Approximate values: calculated results with some random noise added.

If approximate r2SCAN+rVV10 with HSE06 band edges is used for the 2D heterostructure GeH/Mo0.75W0.25Te2 (remark: this method failed a lab check: barrier for holes), the resulting valence band offset (bottom layer relative to the top layer) is 0.0 eV.
Checked the approximate HSE06 3D migration barrier for diffusion of interstitial As in rhombohedral lanthanum aluminate (-1 charge state) (remark: r2SCAN's barrier changed by -0.35 eV from the smaller supercell to the larger, so it may not be converged in the cell's size) and got 0.98 eV.
Within approximate r2SCAN (Ansatz, unrelaxed), the change in n-type Schottky barrier height for the Si0.5Ge0.5/amorphous Ti0.62(Si,Ge)0.38 interface (sample 1) with As in place of Si at site 1 of layer 4 (neighboring atoms: 2 Ge and 2 Si) comes to about -0.76 eV.
If approximate r2SCAN+rVV10 is used for 1L ZrS3/TiSe2, the resulting work of separation without relaxation is 0.11 J m-2.
For Au(111) on MoN-ended MoN(11−20) (δ-MoN structure), the work of separation expected from approximate r2SCAN+rVV10 is about 2.49 J m-2.
Turning to the F-Ca pair (F_O–Ca_Hf) in monoclinic hafnium oxide (P21/c, #14), the approximate r2SCAN ΔE relative to the closest pair (lowest found, q = -1, d = 4.98 Å) amounts to 0.6 eV.
The approximate PBE0 result for the (−5/−6) defect level above the top of the valence band of the W-Sr pair (W_Hf–Sr_Hf) in monoclinic HZO (Pc, #7, an ordered alloy) (remark: some electrons of Sr_Hf–W_Hf(-5) may be the host's own; Sr_Hf–W_Hf(-5) may not be converged; some electrons of Sr_Hf–W_Hf(-6) may be the host's own; Sr_Hf–W_Hf(-6) may not be converged) is about 6.12 eV.
Checked the approximate HSE06 + SOC E_seg relative to the bulk for B for Si in plane 5 (site 4, with 4 Si as neighbours) at a contact of amorphous Ti0.33Si0.67 on Si, sample 4 and got -0.22 eV.
If approximate r2SCAN is used for substitutional Se on Ge or Si sites at the Ge/Si(111) interface (1.95×10¹⁴ per cm²), the resulting energy difference ΔE for Si-site substitution in bulk-like Si, measured from the main interface site is -0.03 eV.
For diffusion of interstitial N in zinc-blende gallium arsenide (-1 charge state), the approximate r2SCAN 3D migration barrier is 1.65 eV.
We report the approximate r2SCAN+rVV10 with HSE06 band edges conduction band offset (film relative to the substrate) for I-42d CuAlS2(110) on P21/m HfS3(001) as 1.72 eV.
For the valence band offset (first layer relative to the second layer) of a Ba0.5Sr0.5ZrO3/Ba0.5Ca0.5HfO3 heterostructure on a (001) Ba0.5Ca0.5HfO3 substrate, approximate dielectric-dependent hybrid + SOC yields 0.1 eV.
When Ge-site Al (Al_Ge) in alpha-quartz germanium dioxide (P3121, #152) is treated with approximate r2SCAN, the (+1/0) defect level above the top of the valence band is about -0.15 eV.
Using approximate HSE06 + SOC, we find that the valence band offset (first layer relative to the second layer) for a SiGe (Ge fraction 0.90625)/Hg0.5Zn0.5S0.75Se0.25 heterostructure on a (110) Ge substrate is 1.21 eV.
The approximate HSE06 functional places the impurity segregation energy (interface minus bulk In0.5Ga0.5As) for Te in place of As or P at the interface of In0.5Ga0.5As on InP(001) (1.43×10¹⁴ per cm²) at about 0.11 eV.
Our approximate HSE06 estimate of the binding energy (neutral defects, > 0 is attractive) for Si-site vanadium adjacent to Si-site Al in 4H-silicon carbide is 1.24 eV.
